# Neural-network predictions for real and hypothetical materials (not calculations)

Sr3InBi3 [#62], (001) face | ML-r²SCAN | work function 3.00 eV
1L palladium disulfide in contact with scandium(0001) | ML-r2SCAN+rVV10 with HSE06 band edges (remark: this method failed a lab check) | electron barrier 1.25 eV